Estimates for ideal, clean interfaces

ML-r2SCAN+rVV10 gives orthorhombic BaAu$_2$P$_4$(011) with a tetragonal MgF$_2$(110) overlayer a work of separation of 0.5 J/m².
ML-r2SCAN+rVV10 gives P4/mmm TiAlN2(001) [rock salt (100)] on Pm-3m HoRh(110) a work of separation of 2.5 J/m².
ML-r2SCAN+rVV10 gives monoclinic InTaO$_4$(010) with a rhombohedral GaBO$_3$(10$\bar{1}$4) overlayer a work of separation of 0.9 J/m².
ML-r2SCAN+rVV10 gives Fd-3m PrMg2(111) on P63/mmc Zn(0001) a work of separation of 2 J/m².
ML-r2SCAN+rVV10 predicts that the Nb(110)/B-terminated ZrB$_2$(0001) interface (remark: this method has passed no lab check, and failed one on pairs that react) has a work of separation of 7 J/m².
ML-r2SCAN+rVV10 predicts that rock-salt LiF(100) with a tetragonal AlInAs$_2$(001) [zincblende (100)] overlayer has a work of separation of 0.4 J/m².
ML-r2SCAN+rVV10 gives rhombohedral PdCoO$_2$(01$\bar{1}$5) with a 1T-PtTe$_2$(0001) overlayer a work of separation of 1.6 J/m².
ML-r2SCAN+rVV10 predicts that trigonal Ac$_2$O$_3$(0001) with a trigonal SrMg$_2$Sb$_2$(0001) overlayer has a work of separation of 1 J/m².
ML-r2SCAN+rVV10 gives cubic LaMg(100) with a hexagonal LaCu$_2$(10$\bar{1}$1) overlayer a work of separation of 1.8 J/m².
ML-r2SCAN+rVV10 gives trigonal CaMg$_2$Sb$_2$(0001) with a tetragonal BaCu$_2$O$_2$(001) overlayer a work of separation of 1.6 J/m².
ML-r2SCAN+rVV10 predicts that Co(0001) on OsB2(210) (ruthenium diboride structure) (remark: this method has passed no lab check, and failed one on pairs that react) has a work of separation of 3.7 J/m².
ML-r2SCAN+rVV10 predicts that wurtz-stannite AgCd$_2$GaS$_4$(100) with a cubic BeS(100) overlayer has a work of separation of 1.4 J/m².
ML-r2SCAN+rVV10 gives cubic SrTiO$_3$(100) with an orthorhombic FeAl$_3$Si$_2$(001) overlayer (remark: this method failed a lab check: work of separation) a work of separation of 1.7 J/m².
ML-r2SCAN+rVV10 predicts that P-3m1 Ta2C(0001) on I-42d AgInSe2(103) (remark: this method failed a lab check: work of separation) has a work of separation of 2.8 J/m².
ML-r2SCAN+rVV10 predicts that cubic Rb$_2$TeCl$_6$(111) with a rhombohedral Bi$_2$Se$_3$(0001) overlayer has a work of separation of 0.2 J/m².